# Machine-learning estimates

crystal & symmetry & method & result \\
\hline
CsCuYS$_3$ & P2$_1$/m & ML-r2SCAN & enthalpy of formation -1.50 eV per atom \\
ordered MoSe$_{1.25}$S$_{0.75}$ & R3m & ML-HSE06 & predicted band gap 0.99 eV \\